Estimates for ideal, clean interfaces

- rhombohedral SrNiF6 (11-20)/trigonal Pd3P2S8 (0001): surrogate r²SCAN+rVV10 ideal work of separation 0.1 J/m^2
- cubic Ir (100)/rhombohedral NdAlO3 (01-12): surrogate r²SCAN+rVV10 (remark: this method failed a lab check: work of separation) ideal work of separation 1.8 J/m^2
- P63/mmc Cr2AlC(0001) on I-42d CdGeAs2(110): surrogate r²SCAN+rVV10 (remark: this method failed a lab check: work of separation) ideal work of separation 3.1 J/m^2
- orthorhombic Y3Ge5 (001)/TaN (11-20) (P-62m): surrogate r²SCAN+rVV10 ideal work of separation 1.7 J/m^2
- orthorhombic BaZnF4 (010)/monoclinic SrBiO3 (010): surrogate r²SCAN+rVV10 ideal work of separation 0.9 J/m^2
- face-centered cubic Pt (111)/cubic ZnSe (111)A: surrogate r²SCAN+rVV10 (remark: this method failed a lab check: work of separation) ideal work of separation 1.4 J/m^2
- Pnnm FeP2(010) on R-3m CsICl2(01-12): surrogate r²SCAN+rVV10 ideal work of separation 0.5 J/m^2
- Fm-3m Al(110) on C2/c Cu6Sn5(001): surrogate r²SCAN+rVV10 ideal work of separation 1.9 J/m^2
- tetragonal CrO2 (100)/hexagonal BaAgP (10-10): surrogate r²SCAN+rVV10 (remark: this method failed a lab check: work of separation) ideal work of separation 1.4 J/m^2
- Cu (111) bonded to SnO (001): surrogate r²SCAN+rVV10 (remark: this method failed a lab check: a work of adhesion's change between two substrates) ideal work of separation 1.3 J/m^2
- Ag (001) bonded to OsO2 (101): surrogate r²SCAN+rVV10 (remark: this method has passed no lab check, and failed one on pairs that react) ideal work of separation 1.4 J/m^2
- hexagonal YGa2 (0001)/hexagonal ScTe (10-13): surrogate r²SCAN+rVV10 ideal work of separation 1.9 J/m^2
- tetragonal NbPd3 (001)/rhombohedral LaCuO2 (01-12): surrogate r²SCAN+rVV10 (remark: this method failed a lab check: work of separation) ideal work of separation 2.4 J/m^2
- Sr (111) bonded to YVO4 (110): surrogate r²SCAN+rVV10 (remark: this method failed a lab check: a work of adhesion's change between two substrates) ideal work of separation 1.2 J/m^2
- Fm-3m ZrN(100) on Pm-3m TmMg(110): surrogate r²SCAN+rVV10 ideal work of separation 2.1 J/m^2
- Re (0001) bonded to LaGaO3 (100): surrogate r²SCAN+rVV10 (remark: this method failed a lab check: a work of adhesion's change between two substrates) ideal work of separation 1.8 J/m^2
- full-Heusler Co2FeSi (111)/face-centered cubic Pd (110): surrogate r²SCAN+rVV10 ideal work of separation 4.5 J/m^2
- tetragonal Nb3Si (100)/cubic ScS (100): surrogate r²SCAN+rVV10 ideal work of separation 2.1 J/m^2
- cubic HfO2 (111)/hexagonal ZnO (0001)A: surrogate r²SCAN+rVV10 ideal work of separation 2 J/m^2
- hexagonal Ti2InN (0001)/rhombohedral Pt3Te4 (0001): surrogate r²SCAN+rVV10 ideal work of separation 2.7 J/m^2
- P63/mmc Re(0001) on F-43m InSb(111)A: surrogate r²SCAN+rVV10 (remark: this method failed a lab check: work of separation) ideal work of separation 2.2 J/m^2
- P21/c HfO2(10-1) on I41/a BaAu2O4(110): surrogate r²SCAN+rVV10 ideal work of separation 1.4 J/m^2
- cubic HoTl (110)/HfO2 (010) (Pbca): surrogate r²SCAN+rVV10 (remark: this method failed a lab check: work of separation) ideal work of separation 2 J/m^2
- face-centered cubic Pt (100)/tetragonal Pd4S (110): surrogate r²SCAN+rVV10 ideal work of separation 3.9 J/m^2
- orthorhombic LaGaO3 (110)/orthorhombic SnWO4 (010): surrogate r²SCAN+rVV10 ideal work of separation 0.9 J/m^2
- orthorhombic Pd7Se4 (110)/rhombohedral CsICl2 (01-12): surrogate r²SCAN+rVV10 (remark: this method failed a lab check: work of separation) ideal work of separation 0.8 J/m^2
- cubic ThN (100)/tetragonal Ba3TiS5 (001): surrogate r²SCAN+rVV10 (remark: this method failed a lab check: work of separation) ideal work of separation 0.9 J/m^2
- TiSi2 (001) (Fddd)/trigonal TiTe2 (0001): surrogate r²SCAN+rVV10 ideal work of separation 1 J/m^2
- cubic ScAs (100)/ε-GaSe (0001): surrogate r²SCAN+rVV10 (remark: this method failed a lab check: work of separation) ideal work of separation 0.3 J/m^2
- CuAu (101) bonded to ZrC (110): surrogate r²SCAN+rVV10 (remark: this method has passed no lab check, and failed one on pairs that react) ideal work of separation 3.5 J/m^2
- half-Heusler NdPdBi (110)/cubic SiC2N4 (100): surrogate r²SCAN+rVV10 ideal work of separation 1.2 J/m^2
- rhombohedral Sb (0001)/oP10-CrB4 (101): surrogate r²SCAN+rVV10 ideal work of separation 1.3 J/m^2